Estimates for ideal, clean interfaces

ML-predicted r2SCAN+rVV10 predicts that Im-3m Na(110) on I-42m V3S(100) has a work of separation of 1.2 J/m².